Approximate values from a learned model for possibly hypothetical materials

| compound | symmetry | case | method | remark | result |
|---|---|---|---|---|---|
| La4Al2O9 | P2_1/c, no. 14 | magnesium-on-aluminum substitution | ML-r2SCAN with HSE06 band edges | further charges may be stable | transition level above valence band (0/-1) 1.19 eV |
| CsCl4F | C2/m | - | ML-hybrid DFT (HSE06) | - | estimated band gap 3.69 eV |
| Sc8RhAu2 | C2/m, no. 12 | - | ML-DFT (r2SCAN) | - | formation energy -0.57 eV per atom |
| PbS (110) (Fm-3m) on a ZnRh2O4 (110) (Fd-3m) substrate, coincidence cell 2 | - | - | ML-r2SCAN+rVV10 | this method failed a lab check | work of separation 1.81 J/m² |
| crystalline RuN gate on a-ZrO2 | - | - | ML-DFT (r2SCAN) | a learned potential made the glass; this method failed a lab check | effective work function 4.30 eV |
| single-layer MoTe2 contacted by NiTe2 | - | - | ML-r2SCAN+rVV10 | - | unrelaxed work of separation 0.31 J/m² |
| Lu2Mg2O5 | Cmcm, no. 63 | sodium at an interstitial site | an ML model of the study of a defect (r2SCAN, against HSE06's band edges) | further charges may be stable | defect's formation energy in mid-gap, under the growth that favours it 0.57 eV |
| GeO2 (100) (rutile type) covered by TiAl (101) | - | - | ML-r2SCAN+rVV10 | this method failed a lab check | work of separation 3.34 J/m² |
| Zr (zirconium) | P6_3/mmc, no. 194 | dilute Si impurity | ML-DFT (r2SCAN) | - | heat of solution from its element -0.98 eV |
| 54.6In2O3-31.9WO3-13.4Ga2O3 glass (mol%) | - | - | ML-DFT (r2SCAN) | a learned potential made the glass | static dielectric constant 15.7 |
| LaB3O6 (lanthanum metaborate) | C2/c, no. 15 | zirconium-on-lanthanum substitution | ML-r2SCAN with HSE06 band edges | further charges may be stable | transition level above valence band (0/-1) 6.34 eV |
| SrPaAl2Ga4Ag | Imm2 | - | ML-DFT (r2SCAN) | - | estimated band gap 0.00 eV |
| ScCaZn2 | Pmc2_1, no. 26 | (0 2 1)-oriented surface | ML-DFT (r2SCAN) | - | surface energy 1.01 J/m² |
| anti-CdI2-structured Nb2C (01−12) covered by Pt3Sn (111) | - | - | ML-r2SCAN+rVV10 | this method failed a lab check | work of separation 3.88 J/m² |
| In2O3 (01−12) (corundum type) covered by Ir (001) | - | - | ML-r2SCAN+rVV10 with HSE06 band edges | - | electron barrier 0.01 eV |
| fcc rhodium | - | dilute Hf impurity | ML-DFT (r2SCAN) | - | heat of solution from its element -2.62 eV |